Surrogate-model predictions

* P63/mmc ScTe(10-13) on R-3m Pt3Te4(0001): ML-r2SCAN+rVV10 work per unit area to separate the interface into two free surfaces 1.34 J m⁻²
* LaRh(001) (Cmcm) covered by MoO₂(101) (P4₂/mnm): ML-r2SCAN+rVV10 work per unit area to separate the interface into two free surfaces 2.59 J m⁻²